# Approximate values from a learned model for known or invented materials

[ML-r2SCAN+rVV10] C6Cl10CuAg2O11 (P-1): m_h* = 7 mₑ
[ML-r2SCAN+rVV10] Y8Te3SeS20 (Cmcm): m_h* = 0.9 mₑ
[ML-r2SCAN+rVV10] Rh4I4Br7Cl (F222): m_h* = 3.2 mₑ
[ML-r2SCAN+U] Ti13O22 (P-1): m_h* = 15 mₑ
[ML-r²SCAN] Cs3H5Te4O16 (P-1): m_h* = 17 mₑ
[ML-r²SCAN] NaCaPO4 (Pnma): m_h* = 5 mₑ
[ML-r²SCAN] LiCa7Zr7F43 (R-3): m_h* = 28 mₑ
[ML-r2SCAN+rVV10] C12H8N2O4Y (P2_1/c): m_h* = 9 mₑ
[ML-r²SCAN] Na7LiScIn7S16 (P1): m_h* = 1.9 mₑ
[ML-r²SCAN] Zn7V3O12(WO4)(OH)3 (P6_3mc): m_h* = 5 mₑ
[ML-r²SCAN] Cs2Pb2Ge2O7 (P-3m1): m_h* = 6 mₑ
[ML-r²SCAN] CaCu2SnO4 (C2/m): m_h* = 3.2 mₑ
[ML-r²SCAN] Li2CdCl4 (P-42m): m_h* = 2.7 mₑ
[ML-r2SCAN+U] Rb3CaNp2O9 (P3m1): m_h* = 17 mₑ
[ML-r2SCAN+U] HfV2O7 (Pmmn): m_h* = 5 mₑ
[ML-r2SCAN+rVV10] NaAlI2Cl2 (P1): m_h* = 3.1 mₑ
[ML-r2SCAN+U] Cu3Sc2IrO6 (C2/m): m_h* = 2.9 mₑ
[ML-r2SCAN+rVV10] CsMgP (P4/nmm): m_h* = 0.9 mₑ
[ML-r²SCAN] TiPbO3 (P4mm): m_h* = 0.6 mₑ
[ML-r²SCAN] MgHgP2O7 (P-1): m_h* = 4 mₑ
[ML-r2SCAN+rVV10] C7H7ClSe (Pna2_1): m_h* = 5 mₑ
[ML-r2SCAN+rVV10] NaZn2InCl8 (P2/m): m_h* = 4 mₑ
[ML-r²SCAN] Y(CH)3 (P63/m): m_h* = 0.7 mₑ
[ML-r2SCAN+rVV10] In3TcBr7 (Cm): m_h* = 1.2 mₑ
[ML-r2SCAN+U] BiW3(SiO4)6 (P1): m_h* = 11 mₑ
[ML-r²SCAN] Sr9La2V6Sb2Se30 (Cm): m_h* = 4 mₑ
[ML-r2SCAN+rVV10] Cd4P2ICl (P2/m): m_h* = 0.7 mₑ
[ML-r2SCAN+U] cesium hexafluoroaurate (R-3m): m_h* = 6 mₑ
[ML-HSE06 with spin-orbit coupling where it matters, averaged at 300 K, over all directions] Cu3Ga3Si5P8Se4 (I-4), carriers: holes: direction-averaged hole mass from HSE06 = 0.6 mₑ
[ML-r2SCAN+rVV10] SnBi2Se2S2 (R-3m): m_h* = 0.4 mₑ
[ML-r²SCAN] NaIrRuH6 (F-43m): m_h* = 5 mₑ
[ML-r2SCAN+rVV10] Pr4Sm2S3O6 (P-3m1): m_h* = 1.3 mₑ